{"formula": "BaCo2Si2", "sg": "I-4m2", "xc": "ML-r2SCAN", "B/G": 1.41}
{"formula": "Ba2RhCuGa6", "sg": "Pnn2, No. 34", "xc": "ML-r2SCAN", "bulk modulus [GPa]": 60}
{"formula": "amorphous Ge65Ti35 oxynitride with 14% N", "xc": "ML-r2SCAN+rVV10", "remark": "a learned potential made the glass", "mean bond distance [Å]": 1.848}
{"formula": "Ca4As2S", "sg": "P21/c", "xc": "ML-r2SCAN+rVV10", "Θ_D from the first moment of the phonon DOS [K]": 320}
{"formula": "NaRbHfF6", "sg": "P-31c, No. 163", "xc": "ML-r2SCAN with spin–orbit coupling", "coefficient α of the linear-in-k spin splitting in the conduction band [eV Å]": 0.0000}
{"formula": "PdCuZn2", "sg": "P4/mmm, No. 123", "xc": "ML-r2SCAN", "solar energy absorption of an opaque layer [%]": 20.8}
{"formula": "C4H6Br2N2OV", "sg": "P-1, No. 2", "xc": "ML-r2SCAN+rVV10 shifted to the HSE06 gap", "coefficient of direct absorption for 589 nm light [per μm]": 0.0}
{"formula": "Ta2W3Si10", "sg": "Cccm", "xc": "ML-r2SCAN", "CIE L*": 75.0}
{"formula": "Li3Fe4AgO8 (0001) surface", "sg": "P3121, No. 152", "xc": "ML-r2SCAN", "average surface stress (f_xx + f_yy)/2 (positive in tension) [N/m]": -0.35}
{"formula": "Na2La4NbIrN6", "sg": "C2/m, No. 12", "xc": "ML-r2SCAN", "imaginary part of the interband dielectric function at 1.5 eV": 6.5}
{"formula": "MnRh8Ni2", "sg": "I-4m2, No. 119", "xc": "ML-r2SCAN", "largest spin magnetic moment in an atom-centered sphere [Bohr magnetons]": 3.70}
{"formula": "Lu4Sn3O12", "sg": "P-1, No. 2", "xc": "ML-r2SCAN", "Poisson's ratio (μ)": 0.303}
{"formula": "Sc6Ga6C4Se5O5", "sg": "P63/mmc, No. 194", "xc": "ML-r2SCAN shifted to the HSE06 gap", "long-wavelength index of refraction": 2.70}
{"formula": "Fm-3m Pt(100) on P63/mmc MoS2(0001)", "xc": "ML-r2SCAN+rVV10", "potential step due to the interface dipole [eV]": 0.73}
{"formula": "hexagonal Pm (0001)/fcc Cu (110) junction, coincidence cell 4", "xc": "ML-r2SCAN+rVV10", "d_min (film–substrate) [Å]": 2.67}
{"formula": "La2Pd2Al", "sg": "Immm", "xc": "ML-r2SCAN", "imaginary part of the interband dielectric function at 1 eV": 36.4}